Rough figures, taken from calculations and perturbed at random

formula & symmetry & system & functional & remark & result \\
\hline
monoclinic hafnium(IV) oxide & P21/c, #14 & (C_O + N_O) complex & approximate HSE06 hybrid DFT & a level of C_O–N_O may be missing & E_bind for C_O[2+] + N_O[-] -> (C_O–N_O)[+] (positive = bound) 2.36 eV \\
gallium mononitride (GaN) & - & (C_N + Mn_Ga) complex & approximate HSE06 hybrid DFT & - & E_bind for neutral pair from neutral constituents (positive = bound) 1.31 eV \\
4H-carborundum & P63mc, #186 & (Ga_Si + C_i) complex & approximate HSE06 hybrid DFT & - & charge-state transition level (-/0) referenced to the VBM 1.99 eV \\
α-quartz SiO2 & P3221 & Hf on Si's site next to interstitial O & approximate HSE06 hybrid DFT & Hf_Si–O_i(+1) is lower with its parts further apart & charge-state transition level (0/+) referenced to the VBM 0.97 eV \\